ML-r²SCAN+rVV10 with HSE06 band edges gives cubic NaF(100)/rhombohedral ZrCl2(0001) a valence offset (film less substrate) of -4.0 eV. ML-r²SCAN+rVV10 with HSE06 band edges predicts that trigonal BaSb2O6(10-11)/rhombohedral RbLuO2(10-14) has a valence offset (film less substrate) of -1.9 eV. ML-r²SCAN+rVV10 with HSE06 band edges gives Fm-3m SrSe(100) on Fm-3m CeO2(110) a valence offset (film less substrate) of 2.0 eV. ML-r²SCAN+rVV10 with HSE06 band edges predicts that cubic CsAu(110)/cubic InP(110) has a valence offset (film less substrate) of 0.0 eV. ML-r²SCAN+rVV10 with HSE06 band edges predicts that Pm-3m CsPbCl3(100) on F-43m InAs(100) has a valence offset (film less substrate) of -0.5 eV. ML-r²SCAN+rVV10 with HSE06 band edges predicts that F-43m InP(100) on P-43n Ag3PO4(100) has a valence offset (film less substrate) of 0.8 eV. ML-r²SCAN+rVV10 with HSE06 band edges predicts that P42/mnm Bi2MgO6(110) on P63mc CaSe(10-10) has a valence offset (film less substrate) of -1.2 eV. ML-r²SCAN+rVV10 with HSE06 band edges gives Cc Cu2GeS3(010) on F-43m BeSe(110) a valence offset (film less substrate) of 0.8 eV. ML-r²SCAN+rVV10 with HSE06 band edges predicts that Pbca HfO2(010) on Cmcm InPO4(010) has a valence offset (film less substrate) of 0.0 eV. ML-r²SCAN+rVV10 with HSE06 band edges gives orthorhombic CaTiO3(010)/B3 AlSb(110) a valence offset (film less substrate) of -3.3 eV. ML-r²SCAN+rVV10 with HSE06 band edges gives P42/m PdS(100) on F-43m AlP(110) a valence offset (film less substrate) of 0.3 eV. ML-r²SCAN+rVV10 with HSE06 band edges gives Fm-3m BaO(100) on I-42m Cu2CdGeSe4(001) a valence offset (film less substrate) of -0.9 eV. ML-r²SCAN+rVV10 with HSE06 band edges gives hexagonal AlN(10-10)/cubic ZnAl2O4(100) a valence offset (film less substrate) of 1.4 eV. ML-r²SCAN+rVV10 with HSE06 band edges gives P63mc CdS(10-10) on Ibam SiS2(010) a valence offset (film less substrate) of 0.6 eV. ML-r²SCAN+rVV10 with HSE06 band edges predicts that tetragonal ZnP2(001)/rhombohedral AgScO2(0001) has a valence offset (film less substrate) of 0.3 eV. ML-r²SCAN+rVV10 with HSE06 band edges gives P21/c La2SiO5(10-1) on Fm-3m BaO(100) a valence offset (film less substrate) of -1.5 eV.